Rough figures, taken from calculations and perturbed at random

When As-vacancy-assisted migration of As-site Te in AlAs (q=+2) is calculated with approximate r²SCAN (remark: The guest and the vacancy have formal charges of one sign, so they may repel, and be kept together only by the definition), the migration barrier (in all three dimensions) is 2.37 eV. When diffusion of interstitial Fe in rutile TiO$_2$ in P4$_2$/mnm, #136 (q=+3, unpaired electrons: 3) is calculated with approximate r²SCAN (remark: The test that the top is a first-order saddle didn't settle; If the spin changes on the way, to 5 unpaired electrons, the barrier in r2SCAN could be as low as 0.20 eV; In HSE06 the form with 5 unpaired electrons is 0.30 eV lower, and its own barrier is 0.24 eV), the migration barrier (along [0 0 1]) is 1.05 eV. When diffusion of interstitial P in rutile SnO$_2$ in P4$_2$/mnm, #136 (q=+3) is calculated with approximate r²SCAN (remark: At the lowest form or the saddle a carrier is only weakly bound, and spreads over much of the supercell), the migration barrier (along [0 0 1]) is 1.48 eV. When He migration by the interstitial mechanism in HfZrO4 in Pc (ordered ferroelectric, charge 0) is calculated with approximate r²SCAN, the migration barrier (within the (0 1 0) plane) is 1.29 eV. When diffusion of interstitial Cr in 3C-SiC in F$\bar{4}$3m, #216 (q=+1, unpaired electrons: 5) is calculated with approximate r²SCAN, the migration barrier (in all three dimensions) is 3.49 eV. We ran approximate r²SCAN on diffusion of interstitial Ru in bixbyite Y$_2$O$_3$ in Ia$\bar{3}$, #206 (q=+2) (remark: At the highest saddle the closed shell isn't the lowest electronic state; If the spin changes on the way, to 2 unpaired electrons, the barrier in r2SCAN could be as low as 3.00 eV; If the spin changes on the way, to 2 unpaired electrons, the barrier in HSE06 could be as low as 3.08 eV; If the spin changes on the way, to 4 unpaired electrons, the barrier in r2SCAN in the smaller cell could be as low as 3.35 eV) and found that its migration barrier (in all three dimensions) is 3.86 eV. We ran approximate HSE on O-vacancy-assisted migration of O-site C in polar orthorhombic HfO$_2$ in Pca2$_1$, #29 (q=0) and found that its migration barrier (along [0 0 1]) is 1.54 eV. When diffusion of interstitial N in corundum Al$_2$O$_3$ in R$\bar{3}$c, #167 (q=-3) is calculated with approximate HSE, the migration barrier (in all three dimensions) is 2.16 eV. We ran approximate r²SCAN on diffusion of interstitial Cl in ZnSe (q=+1) and found that its migration barrier (in all three dimensions) is 0.78 eV. When diffusion of interstitial B in InP (q=+3) is calculated with approximate HSE (remark: The lowest form's or the saddle's largest moves, in the smaller cell and then in HSE06, add up to over 0.8 Å, so HSE06's value is less sure), the migration barrier (in all three dimensions) is 1.85 eV. When diffusion of interstitial vanadium in fluorite-type CaF$_2$ in Fm$\bar{3}$m, #225 (q=+3, unpaired electrons: 2) is calculated with approximate HSE (remark: r2SCAN's barrier changed by -0.44 eV from the smaller supercell to the larger, so it may not be converged in the cell's size), the migration barrier (in all three dimensions) is 2.06 eV. We ran approximate r²SCAN on Te migration by the vacancy mechanism in BAs in F-43m (zinc-blende, on As's site, paired with a vacancy of As, charge -2) (remark: In r2SCAN the search met a form with two or more host atoms on other elements' sites, 8.0 eV under the path's top; The r2SCAN search in 64 sites also met a path whose top is at only about 7.8 eV; The program warned of excitonic_instability at the lowest form or on the highest hop, so an electronic state may not be the lowest) and found that its migration barrier (in all three dimensions) is 9.47 eV. We ran approximate r²SCAN on diffusion of interstitial Cr in diamond-cubic C in Fd$\bar{3}$m, #227 (q=0) (remark: At the highest saddle the closed shell isn't the lowest electronic state) and found that its migration barrier (in all three dimensions) is 3.18 eV. When Ru migration by the interstitial mechanism in ZrO2 in P21/c (monoclinic, charge +1, unpaired electrons: 1) is calculated with approximate r²SCAN, the migration barrier (within the (1 0 0) plane) is 3.38 eV. When diffusion of interstitial Ge in zircon-type HfSiO$_4$ in I4$_1$/amd, #141 (q=+4) is calculated with approximate HSE (remark: r2SCAN's barrier changed by +0.46 eV from the smaller supercell to the larger, so it may not be converged in the cell's size), the migration barrier (along [0 0 1]) is 0.93 eV. When diffusion of interstitial Mo in zinc blende ZnS in F$\bar{4}$3m, #216 (q=0) is calculated with approximate HSE (remark: At the highest saddle the closed shell isn't the lowest electronic state; If the spin changes on the way, to 4 unpaired electrons, the barrier in r2SCAN could be as low as 0.73 eV; If the spin changes on the way, to 4 unpaired electrons, the barrier in HSE06 could be as low as 0.77 eV; If the spin changes on the way, to 2 unpaired electrons, the barrier in r2SCAN in the smaller cell could be as low as 1.20 eV), the migration barrier (in all three dimensions) is 2.05 eV.